Estimated by a model fitted to DFT

Q: What does surrogate hybrid DFT (HSE06) give for Se on N's site next to Zn on Ga's site in wurtzite GaN (space group P63mc)?
A: The binding energy E_b (Se_{N}^+1 + Zn_{Ga}^-1 ⇌ (Se_{N}-Zn_{Ga})^0, positive if bound) is 0.83 eV.

Task: estimate the ML-predicted hybrid DFT (HSE06) result for a tungsten–nitrogen defect pair (W_{Al}–N_{i}) in zinc-blende AlAs (space group #216) (remark: shallow levels aren't counted).
Answer: charge-state transition level (0/-1) referenced to the VBM 1.94 eV

Q: What does estimated hybrid DFT (HSE06) give for Ag on Zn's site next to O on S's site in zinc-blende ZnS (space group F-43m) (remark: shallow levels aren't counted)?
A: The charge-state transition level (0/-1) referenced to the VBM is 0.72 eV.

Q: What does surrogate hybrid DFT (HSE06) give for a boron–carbon defect pair (B_{Hf}–C_{Hf}) in HfO2 (space group #29)?
A: The binding energy E_b (B_{Hf}^0 + C_{Hf}^+1 ⇌ (B_{Hf}-C_{Hf})^+1, positive if bound) is 1.47 eV.

Task: estimate the ML-predicted hybrid DFT (HSE06) result for Ba on La's site next to a vacancy of O in rhombohedral LaAlO3 (space group R-3c) (remark: shallow levels aren't counted).
Answer: charge-state transition level (+1/0) referenced to the VBM 3.7 eV

Q: What does surrogate hybrid DFT (HSE06) give for a chlorine–silicon defect pair (Cl_{Sb}–Si_{Sb}) in zinc-blende GaSb?
A: The binding energy E_b (neutral pair from neutral constituents, positive if bound) is 0.71 eV.

Q: What does ML-estimated hybrid DFT (HSE06) give for a sulfur–beryllium defect pair (S_{N}–Be_{i}) in w-AlN (remark: shallow levels aren't counted)?
A: The charge-state transition level (+1/0) referenced to the VBM is 5.19 eV.

Q: What does estimated DFT (r2SCAN) give for niobium diffusing interstitially in N2OSi2 (space group #36) (orthorhombic, q=+2)?
A: The migration barrier is 0.93 eV.

Task: estimate the ML-estimated hybrid DFT (HSE06) result for Fe on Ti's site next to Sn on Ti's site in rutile TiO2 (space group P42/mnm) (remark: shallow levels aren't counted).
Answer: charge-state transition level (-1/-2) referenced to the VBM 3.14 eV

Task: estimate the ML-predicted hybrid DFT (HSE06) result for a nitrogen–beryllium defect pair (N_{C}–Be_{i}) in 4H-CSi.
Answer: binding energy E_b (neutral pair from neutral constituents, positive if bound) 0.42 eV

Task: estimate the ML-hybrid DFT (HSE06) result for a calcium–sodium defect pair (Ca_{Ga}–Na_{Ga}) in cubic AsGa (remark: shallow levels aren't counted).
Answer: charge-state transition level (0/-1) referenced to the VBM 0.16 eV

Task: estimate the ML-estimated hybrid DFT (HSE06) result for a magnesium–copper defect pair (Mg_{Hf}–Cu_{i}) in ordered Hf0.5Zr0.5O2 (space group #7) (ordered alloy phase).
Answer: binding energy E_b (Mg_{Hf}^-1 + Cu_{i}^+2 ⇌ (Mg_{Hf}-Cu_{i})^+1, positive if bound) 1.46 eV

Task: estimate the surrogate hybrid DFT (HSE06) result for Sr migration by the vacancy mechanism in ZrO2 (space group P42/nmc) (tetragonal, on Zr's site, paired with a vacancy of Zr, charge -6).
Answer: migration barrier 3.03 eV

Q: What does ML-hybrid DFT (HSE06) give for B on Be's site next to Ba on Be's site in wurtzite BeO (space group P63mc)?
A: The binding energy E_b (B_{Be}^-1 + Ba_{Be}^0 ⇌ (B_{Be}-Ba_{Be})^-1, positive if bound) is 1.18 eV.

Task: estimate the surrogate hybrid DFT (HSE06) result for an arsenic–silicon defect pair (As_{O}–Si_{Al}) in α-Al2O3 (remark: shallow levels aren't counted).
Answer: charge-state transition level (+2/+1) referenced to the VBM 2.13 eV

Q: What does ML-estimated hybrid DFT (HSE06) give for a silicon–tin defect pair (Si_{La}–Sn_{La}) in hexagonal La2O3 (space group #164) (remark: shallow levels aren't counted)?
A: The charge-state transition level (+2/0) referenced to the VBM is 3.51 eV.

Task: estimate the ML-predicted hybrid DFT (HSE06) result for a scandium–hydrogen defect pair (Sc_{Sn}–H_{i}) in rutile O2Sn (space group #136).
Answer: binding energy E_b (neutral pair from neutral constituents, positive if bound) 2.88 eV

Task: estimate the surrogate hybrid DFT (HSE06) result for lutetium diffusing interstitially in Si (space group #227) (diamond-cubic, q=+1).
Answer: migration barrier 1.87 eV

Task: estimate the ML-estimated hybrid DFT (HSE06) result for a rhenium–carbon defect pair (Re_{W}–C_{i}) in 2H-Se2W (space group #194).
Answer: binding energy E_b (Re_{W}^+1 + C_{i}^+1 ⇌ (Re_{W}-C_{i})^+2, positive if bound) -0.13 eV

Task: estimate the ML-hybrid DFT (HSE06) result for a germanium–lithium defect pair (Ge_{Si}–Li_{Si}) in alpha-quartz O2Si (space group #154) (remark: shallow levels aren't counted).
Answer: charge-state transition level (+1/0) referenced to the VBM 1.51 eV

Q: What does ML-estimated DFT (r2SCAN) give for beryllium diffusing interstitially in BN (space group #216) (zinc-blende, q=0)?
A: The migration barrier is 1.73 eV.

Task: estimate the estimated hybrid DFT (HSE06) result for a nitrogen–strontium defect pair (N_{O}–Sr_{Zn}) in wurtzite OZn (space group #186) (remark: shallow levels aren't counted).
Answer: charge-state transition level (0/-1) referenced to the VBM 1.79 eV

Q: What does ML-DFT (r2SCAN) give for calcium diffusing interstitially in Al5O12Y3 (space group #230) (garnet, q=+2)?
A: The migration barrier is 0.93 eV.

Q: What does ML-estimated DFT (r2SCAN) give for Ru migration by the interstitial mechanism in LiTaO3 (space group R3c) (rhombohedral, charge 0)?
A: The migration barrier is 1.47 eV.

Q: What does ML-hybrid DFT (HSE06) give for Al on Mo's site next to Cl on S's site in 2H-MoS2 (space group P63/mmc)?
A: The binding energy E_b (Al_{Mo}^-1 + Cl_{S}^+1 ⇌ (Al_{Mo}-Cl_{S})^0, positive if bound) is 1.02 eV.

Task: estimate the surrogate hybrid DFT (HSE06) result for a vacancy–sodium defect pair (Va_{O}–Na_{i}) in hafnon (HfO4Si).
Answer: binding energy E_b (Va_{O}^-1 + Na_{i}^+1 ⇌ (Va_{O}-Na_{i})^0, positive if bound) 1.95 eV

Q: What does ML-hybrid DFT (HSE06) give for a cadmium–hydrogen defect pair (Cd_{Ge}–H_{i}) in rutile GeO2 (remark: shallow levels aren't counted)?
A: The charge-state transition level (0/-1) referenced to the VBM is 0.93 eV.

Q: What does ML-hybrid DFT (HSE06) give for Se on O's site next to interstitial Ni in cubic Y2O3 (space group Ia-3)?
A: The binding energy E_b (Fermi energy at the conduction band edge, positive if bound) is 0.57 eV.

Q: What does estimated hybrid DFT (HSE06) give for a sodium–silicon defect pair (Na_{Ca}–Si_{Ca}) in fluorite CaF2?
A: The binding energy E_b (Na_{Ca}^0 + Si_{Ca}^+2 ⇌ (Na_{Ca}-Si_{Ca})^+2, positive if bound) is 0.61 eV.

Q: What does surrogate hybrid DFT (HSE06) give for a calcium–gallium defect pair (Ca_{In}–Ga_{P}) in zinc-blende InP (space group #216)?
A: The binding energy E_b (Ca_{In}^-1 + Ga_{P}^0 ⇌ (Ca_{In}-Ga_{P})^-1, positive if bound) is 0.19 eV.

Q: What does ML-estimated DFT (r2SCAN) give for the carbon–vacancy pair moving on the selenium sublattice in SeZn (space group #216) (zinc-blende, q=-2)?
A: The migration barrier is 2.28 eV.

Q: What does ML-hybrid DFT (HSE06) give for a chromium–oxygen defect pair (Cr_{i}–O_{i}) in beta-Ga2O3 (space group #12) (remark: shallow levels aren't counted)?
A: The charge-state transition level (+3/+2) referenced to the VBM is 1.03 eV.